crystal	theory	result
Fm-3m BaO (100) on a Fm-3m PbS (100) substrate	ML-r2SCAN+rVV10 with HSE06 band edges	valence-band offset (BaO minus PbS) -1.55 eV
R3m MoS2 (0001) on a Fm-3m Rb2S (111) substrate	ML-r2SCAN+rVV10 with HSE06 band edges	valence-band offset (MoS2 minus Rb2S) -0.50 eV